- monoclinic La2NiO5 (C2/m, No. 12), at 300 K: ML-r²SCAN+U isotopically pure lattice thermal conductivity 4.9 W m-1 K-1
- triclinic Li6Ti2O7 (P-1, No. 2), temperature: 300: ML-r2SCAN isotope-pure κph at T = 300 K, averaged over directions (BTE, r2SCAN) 4.0 W m-1 K-1
- BaSr2LaWN5 (Pna21), at 300 K: ML-r2SCAN isotopically pure lattice thermal conductivity 2.17 W m-1 K-1
- rhombohedral RbK2LaF6 (R3, No. 146), at 300 K: ML-r2SCAN isotopically pure lattice thermal conductivity 1.04 W m-1 K-1
- monoclinic NiMn2V2O8 (C2/c, No. 15), at 300 K: ML-r²SCAN+U isotopically pure lattice thermal conductivity 4.0 W m-1 K-1
- monoclinic Mg3In2Te6 (C2, No. 5), temperature: 300: ML-r²SCAN+rVV10 isotope-pure κph at T = 300 K, averaged over directions (BTE, r2SCAN) 2.92 W m-1 K-1
- orthorhombic RbZnAuS2 (Pcca, No. 54), at 300 K: ML-r²SCAN+rVV10 isotopically pure lattice thermal conductivity 0.91 W m-1 K-1
- Sr2La2Se5 (Cmce), at 300 K: ML-r²SCAN+rVV10 isotopically pure lattice thermal conductivity 1.37 W m-1 K-1
- triclinic BiSrO(VO4) (P-1, No. 2), at 300 K: ML-r²SCAN+U isotopically pure lattice thermal conductivity 2.45 W m-1 K-1
- tetragonal Zn2TiGeP4 (I-4, No. 82): ML-r2SCAN isotope-pure κph at T = 300 K, averaged over directions (BTE, r2SCAN) 22.7 W m-1 K-1
- monoclinic K2PuZrMn4O10 (Cc, No. 9), at 300 K: ML-r²SCAN+U isotopically pure lattice thermal conductivity 2.14 W m-1 K-1
- tetragonal Ca2TiSiB4O12 (I4122, No. 98), at 300 K: ML-r²SCAN+U isotopically pure lattice thermal conductivity 6.5 W m-1 K-1
- tetragonal Gd4SnIrO10 (I-4, No. 82), at 300 K: ML-r2SCAN isotopically pure lattice thermal conductivity 3.4 W m-1 K-1
- rhombohedral HgIn4Sb4Te (R3m, No. 160): ML-r²SCAN+rVV10 isotope-pure κph at T = 300 K, averaged over directions (BTE, r2SCAN) 2.22 W m-1 K-1
- monoclinic Ba3NaSbAs2S6O3 (P21, No. 4), at 300 K: ML-r2SCAN isotopically pure lattice thermal conductivity 0.65 W m-1 K-1
- rhombohedral YZnPO (R-3m, No. 166): ML-r2SCAN isotope-pure κph at T = 300 K, averaged over directions (BTE, r2SCAN) 8.4 W m-1 K-1